Properties predicted by machine learning:

We ran ML-DFT-r2SCAN on Sc2IrRh3 (Pbcn) and found that its predicted band gap is 0.00 eV.
When GaAsO3 (R3c) is calculated with ML-DFT-r2SCAN, the predicted band gap is 4.07 eV.
We ran ML-DFT-r2SCAN on SrWTiO6 (P2_12_12) and found that its predicted band gap is 3.50 eV.
We ran ML-DFT-r2SCAN on ErFeZn2 (C2) (remark: 4f levels left out) and found that its predicted band gap is 0.00 eV.
We ran ML-r²SCAN+rVV10 on Fr2SrCdAt3I3 (P-1) and found that its predicted band gap is 2.82 eV.
We ran ML-TASK on TiZr2N4 (I-42d) and found that its predicted band gap is 1.03 eV.
We ran ML-DFT-r2SCAN on Pr2Y6Sc12Ge9O8 (I4/mmm) (remark: 4f levels left out) and found that its predicted band gap is 0.00 eV.
We ran ML-DFT-r2SCAN on MnZn2CrCo7Si3 (P-31m) and found that its predicted band gap is 0.00 eV.
When Pd6PtAu5 (Cmmm) is calculated with ML-DFT-r2SCAN, the predicted band gap is 0.00 eV.
When C14H12N2O5S (P2_1) is calculated with ML-r²SCAN+rVV10, the predicted band gap is 2.64 eV.
When AgBa2InTe3 (P3m1) is calculated with ML-r²SCAN+rVV10, the predicted band gap is 1.20 eV.
We ran ML-DFT-r2SCAN on TiVCP (P2_1) and found that its predicted band gap is 0.00 eV.